Machine-learning estimates, not calculations

RbF (100) deposited on LaN (100) by estimated r2SCAN+rVV10 -> work of separation 0.3 J/m²
Nb(110) on WO3(010) (monoclinic tungsten trioxide structure) by estimated r2SCAN+rVV10 (remark: this method failed a lab check: a work of adhesion's change between two substrates) -> work of separation 2.6 J/m²